the LaIr2/GaSb(110) interface was studied in ML-r2SCAN with HSE06 band edges (remark: this method failed a lab check), where its electron barrier equals 0.31 eV.
the YAu/β-Ga2O3(100) interface was studied in ML-r2SCAN with HSE06 band edges (remark: this method failed a lab check), where its electron barrier equals 0.04 eV.
Within ML-r2SCAN with HSE06 band edges, Pd on ZnO(10-10) (remark: this method failed a lab check) is found to have an electron barrier of 0.62 eV.
the Ti3Au/AlP(001) interface was studied in ML-r2SCAN with HSE06 band edges (remark: this method failed a lab check), where its electron barrier equals 0.49 eV.
the RuB2/β-Ga2O3(001) interface was studied in ML-r2SCAN with HSE06 band edges (remark: this method failed a lab check), where its electron barrier equals 0.30 eV.
Within ML-r2SCAN with HSE06 band edges, HfW2 on F-terminated diamond(001) (remark: this method failed a lab check) is found to have an electron barrier of 0.73 eV.
Within ML-r2SCAN with HSE06 band edges, NbRh on diamond(001) (remark: this method failed a lab check) is found to have an electron barrier of 4.08 eV.
PdSn3 on AlSb(001) was studied in ML-r2SCAN with HSE06 band edges (remark: this method failed a lab check), where its electron barrier equals 0.95 eV.
the NbSn2/InAlAs2(001) interface was studied in ML-r2SCAN with HSE06 band edges (remark: this method failed a lab check), where its electron barrier equals 0.62 eV.
the ScAu/Ge(001) interface was studied in ML-r2SCAN with HSE06 band edges (remark: this method failed a lab check), where its electron barrier equals 0.25 eV.
Within ML-r2SCAN with HSE06 band edges, the Pd2Ge/GaN(10-10) interface (remark: this method failed a lab check) is found to have an electron barrier of 1.32 eV.
the WC/c-BN(110) interface was studied in ML-r2SCAN with HSE06 band edges (remark: this method failed a lab check), where its electron barrier equals 3.19 eV.
the Pt3In/ZnSe(001) interface was studied in ML-r2SCAN with HSE06 band edges (remark: this method failed a lab check), where its electron barrier equals 1.20 eV.
Within ML-r2SCAN with HSE06 band edges, the Fe3Ge/Ge(001) interface (remark: this method failed a lab check) is found to have an electron barrier of 0.56 eV.
YCu2 on AlSb(001) was studied in ML-r2SCAN with HSE06 band edges (remark: this method failed a lab check), where its electron barrier equals 0.64 eV.
the RuB2/CdS(0001) interface was studied in ML-r2SCAN with HSE06 band edges (remark: this method failed a lab check), where its electron barrier equals 0.02 eV.